Cs2ZrCl6(111) deposited on ThSiO4(100) / ML-r2SCAN+rVV10 (remark: this method failed a lab check) / work of separation: 0.39 J/m²
R-3m PtCoO2(01-12) on R-3m SrNiF6(11-20) / ML-r2SCAN+rVV10 with HSE06 band edges (remark: this method failed a lab check) / electron barrier: 0.58 eV
amorphous Ti63Ge31Al6 oxide / ML-r2SCAN (remark: a learned potential made the glass) / static dielectric constant: 17.1
Ge16Se22Te62 glass / ML-r2SCAN with HSE06's shift (remark: a learned potential made the glass; this method failed a lab check) / predicted Tauc gap: 0.76 eV